Surrogate-model predictions

| crystal | theory | remark | ideal work of separation [J m⁻²] |
|---|---|---|---|
| orthorhombic Cu2SnTe3(010)/tetragonal AgInSe2(110) interface | ML-predicted r2SCAN+rVV10 | this method failed a lab check: work of separation | 0.81 |
| Ce(111)/Al-terminated LiAlO2(101) (γ-LiAlO2 type) interface | ML-predicted r2SCAN+rVV10 | this method failed a lab check: a work of adhesion's change between two substrates | 2.13 |